ML-r2SCAN+U gives Sr5V3O13 (space group P63/m) a predicted Eg of 2.0 eV. ML-r2SCAN+rVV10 with HSE06 band edges predicts that C2/c Y2SiO5(11-1) on Pm-3m Ca3BiN(110), fit 3 has a barrier height for holes going from Y₂SiO₅ to Ca₃BiN of -5.1 eV. ML-r2SCAN+rVV10 predicts that the (011) HfZr₅V₆C₉ surface (space group Amm2) has an E_vac − EF of 3.6 eV. ML-r2SCAN+rVV10 predicts that a-BSiON (21.8 at.% B, 21.8 at.% Si, 16.9 at.% O and 39.5 at.% N) (remark: a learned potential made the glass) has a Young's modulus of 149 GPa. ML-r2SCAN gives Tb on a c-BN(110) substrate a specific interfacial energy of 1.1 J/m^2. ML-r2SCAN+rVV10 with HSE06 band edges predicts that Fm-3m LaP(100) on I4/mmm Ba2ZnN2(101) has a barrier height for holes going from LaP to Ba₂ZnN₂ of 0.8 eV. ML-r2SCAN predicts that BaMoF₆ (space group R-3) has a bulk modulus B of 34 GPa. ML-HSE06 gives amorphous Si97Al3 oxynitride with 9% N (remark: a learned potential made the glass) a predicted electronic gap counting tail states of 5.4 eV. ML-r2SCAN+rVV10 gives the (101) Cs₂Sb₂As₄Te surface (space group P-1) an ionization potential (IP) of 3.9 eV. ML-PBEsol+U predicts that CaH₂P₄O₁₂ (space group P2₁/c) has a static k value of 5.5. ML-r2SCAN with hybrid band edges gives the InGaAs₂–Mg₀.₇B₀.₃O₁.₁₅ interface (remark: a learned potential made the glass; this method failed a lab check) a conduction band offset (barrier for electrons) of 3.2 eV. ML-r2SCAN predicts that B in Au at 450 K has a GB segregation free energy of -0.3 eV.